SrAgTeF (P1, no. 1) by ML-r2SCAN+rVV10 -> hole effective mass mp* 0.73 m0
amorphous silicon barium oxynitride (Ba/(Si+Ba) = 0.21, N/(N+O) = 0.12) by ML-r2SCAN+rVV10 (remark: a learned potential made the glass) -> tensile modulus 67 GPa
Sm2RhAg (Fm-3m, no. 225) by ML-r2SCAN meta-GGA (remark: 4f levels left out) -> estimated bandgap 0.00 eV
Ga2AsP(100) (P-4m2) [zincblende (110)]/CuBr(110) (F-43m) heterostructure by ML-r2SCAN+rVV10 with HSE06 band edges -> valence band discontinuity ΔEv (positive if higher in Ga2AsP) 0.43 eV
amorphous Ta57Hf43 oxynitride with 6% N by ML-r2SCAN+rVV10 (remark: a learned potential made the glass) -> ΔE_form -3.20 eV/atom
YRh5/3C-SiC(110) interface by ML-r2SCAN meta-GGA -> interfacial energy 0.59 J/m²
SiO2(01-11) (P3221)/CuGaS2(101) (I-42d) heterostructure by ML-r2SCAN+rVV10 with HSE06 band edges -> valence band discontinuity ΔEv (positive if higher in SiO2) -3.56 eV
Ba4La12Cu6C3N2 (P3m1, no. 156) by ML-r2SCAN meta-GGA -> heat of formation -0.29 eV/atom
Zr2Al2Ga2C5 (Immm, no. 71) by ML-r2SCAN meta-GGA -> incompressibility 189 GPa
amorphous P70Fe30 oxide by ML-r2SCAN with HSE06's shift (remark: a learned potential made the glass; this method failed a lab check) -> estimated Tauc-plot optical bandgap 4.47 eV
P21/m HfS3(001) on Pmn21 AgCu2PS4(010) by ML-r2SCAN+rVV10 with HSE06 band edges -> valence band discontinuity ΔEv (positive if higher in HfS3) -0.69 eV
ReO3F (P1, no. 1) by ML-r2SCAN+rVV10 -> hole effective mass mp* 6.1 m0